Provenance: each value below was estimated by a machine-learned model emulating the named method, and none was calculated or measured. Some random noise has been added.

As for the Be_Si–Be_Si center in zinc-blende SiGe (F4̄3m, no. 216, an ordered alloy), the pairing energy (neutral defects, positive means attraction) with surrogate HSE comes out at 0.3 eV.
The surrogate HSE association energy for neutral pair from neutral constituents (positive = bound) for vanadium at the germanium position complexed with tungsten at the silicon position in zinc-blende Si0.5Ge0.5 (ordered mixed crystal) is 2.4 eV.
For a system consisting of the Sc(i)–S(i) center in zincblende Si0.5Ge0.5 (F-43m, an ordered alloy), the surrogate HSE pairing energy (isolated defects minus complex) for neutral defects is 1.4 eV.
What does surrogate HSE give for the binding energy of the complex (neutral pair from neutral constituents, energy cost of separating the pair) of substitutional O paired with a Nb interstitial defect (O_{Si}–Nb_{i}) in diamond cubic elemental silicon? 2.02 eV.
Next is a substitutional Hf impurity at the Ge site adjacent to a substitutional Y impurity at the Ge site in zinc-blende SiGe (modeled as an ordered alloy), where surrogate HSE puts the complex binding energy (positive if bound) for neutral pair from neutral constituents at about 2.1 eV.
With surrogate HSE, the binding energy Eb for neutral defects (isolated defects minus complex) for the complex formed by interstitial Zr and a substitutional Na impurity at the Ge site in zinc blende Si₀.₅Ge₀.₅ (an ordered alloy) is 3.1 eV.
Going by surrogate HSE, the binding energy for neutral defects (energy cost of separating the pair) for a Ca–Zn defect pair (Ca_{Si}–Znᵢ) in zinc blende Si₀.₅Ge₀.₅ (ordered arrangement of the alloy atoms) should be 2.8 eV.
